Machine-learning estimates, not calculations

At the surrogate HSE06 level, the P_N-Cl_i pair in wurtzite GaN [P63mc] shows a fixed-charge binding energy for P_N(+1) + Cl_i(+1) → P_N–Cl_i(+2) of 0.37 eV.

According to ML-estimated HSE06, Mg on Si's site next to interstitial Ni in 4H-SiC has an association energy for Mg_Si(-1) + Ni_i(0) → Mg_Si–Ni_i(-1) of 1.62 eV.